Approximate values from a learned model for materials that may not exist (not simulated directly)

With ML-r²SCANh, we obtain for Mg23ON15H [P1] a formation energy of -0.93 eV/atom.
Calculations on the Ba-Rh-Zn-Ga compound BaRhZnGa [R3m] with ML-r2SCAN yield a formation energy of -0.51 eV/atom.
With ML-r2SCAN, we obtain for Pt12Au3Ge [P4/mmm] a formation energy of -0.04 eV/atom.
Calculations on Cu3Ti2Pa2O12 [Pn-3] with ML-r²SCAN+U yield a formation energy of -2.71 eV/atom.
Calculations on La3AgSn3 [C2/m] with ML-PBEsol yield a formation energy of -0.73 eV/atom.
Calculations on FrCdP (francium cadmium phosphide) [P4/nmm] with ML-r2SCAN yield a formation energy of -0.42 eV/atom.
With ML-r2SCAN, we obtain for BaPdAl3 [P-1] a formation energy of -0.51 eV/atom.
Calculations on Ni4RhRuO6 (nickel rhodium ruthenium oxide) [C2] with ML-r2SCAN yield a formation energy of -0.94 eV/atom.
With ML-r²SCAN+rVV10, we obtain for K2(SH)Br [P21/m] a formation energy of -1.31 eV/atom.
Calculations on the Ba-Sr-In-Sn compound Ba4Sr6In5Sn15 [Imma] with ML-r2SCAN yield a formation energy of -0.60 eV/atom.
Calculations on NiCoV4O12 (nickel cobalt vanadium oxide) [C2] with ML-r²SCAN+U yield a formation energy of -2.10 eV/atom.
Calculations on RbAgUSe3 [Cmcm] with ML-r²SCAN+rVV10 yield a formation energy of -1.28 eV/atom.